Machine-learning estimates, not calculations

crystal & theory & remark & work of separation W_sep [J m-2] \\
\hline
I41/amd TbVO4(100) on I41/amd TbPO4(100) & ML-r2SCAN+rVV10 & - & 1.7 \\
LaCuO₃(11-20)/InGaSb₂(100) [zincblende (110)] & ML-r2SCAN+rVV10 & this method failed a lab check: work of separation & 1.6 \\
Ag(110)/Ta₅Si₃(110) & ML-r2SCAN+rVV10 & - & 2.9 \\
ZrTe(10-10)/La₂BiO₂(103) & ML-r2SCAN+rVV10 & - & 0.7 \\